Estimates for ideal, clean interfaces

According to estimated r²SCAN+rVV10, I4/mcm Ta5Si3(101) on P63/mmc WSe2(0001) (remark: this method failed a lab check: work of separation) has a work of separation (WoS) of 1 J/m2. According to estimated r²SCAN+rVV10, Fd-3m TiW(100) [bcc (100)] on Fm-3m NbC(100) has a work of separation (WoS) of 5.1 J/m2. At the estimated r²SCAN+rVV10 level, PdCu3(110) with a Ti3SiC2(10-12) overlayer shows a work of separation (WoS) of 3.1 J/m2. According to estimated r²SCAN+rVV10, P-3m1 Nd2O2Se(0001) on I-42d SiO2(001) has a work of separation (WoS) of 2.3 J/m2. At the estimated r²SCAN+rVV10 level, SrZnO2(101) with an YH2(111) overlayer (remark: this method failed a lab check: work of separation) shows a work of separation (WoS) of 1.1 J/m2. According to estimated r²SCAN+rVV10, Fddd TiGe2(001) on R-3c GaF3(0001) (remark: this method failed a lab check: work of separation) has a work of separation (WoS) of 1.6 J/m2. According to estimated r²SCAN+rVV10, NdS(100) with a Cu3Au(100) overlayer has a work of separation (WoS) of 1.7 J/m2. At the estimated r²SCAN+rVV10 level, a film of CuZn(110) on TaB(101) (remark: this method has passed no lab check, and failed one on pairs that react) shows an interfacial cleavage energy of 3.3 J/m2. According to estimated r²SCAN+rVV10, a film of Al(001) on C-terminated Ti3AlC(001) (remark: this method has passed no lab check, and failed one on pairs that react) has an interfacial cleavage energy of 2.5 J/m2. At the estimated r²SCAN+rVV10 level, P4/mmm NbIr(100) on I4/mmm Y2BiO2(101) shows a work of separation (WoS) of 2.3 J/m2. According to estimated r²SCAN+rVV10, Cu2O(111) with a LaOS(110) overlayer has a work of separation (WoS) of 1.2 J/m2. According to estimated r²SCAN+rVV10, Pm-3m ScRh3(100) on I-4 Cu2ZnGeTe4(001) (remark: this method failed a lab check: work of separation) has a work of separation (WoS) of 3 J/m2. At the estimated r²SCAN+rVV10 level, Cu2S(102) with an InSe(0001) (P63/mmc) overlayer shows a work of separation (WoS) of 0.4 J/m2. According to estimated r²SCAN+rVV10, BeO(10-10) with a Mo2N(100) overlayer (remark: this method failed a lab check: work of separation) has a work of separation (WoS) of 1.1 J/m2. According to estimated r²SCAN+rVV10, SrPd5(10-10) with a TiTc(110) overlayer has a work of separation (WoS) of 4.3 J/m2. According to estimated r²SCAN+rVV10, Pt2Si3(0001) with a Ta(110) overlayer has a work of separation (WoS) of 3.9 J/m2.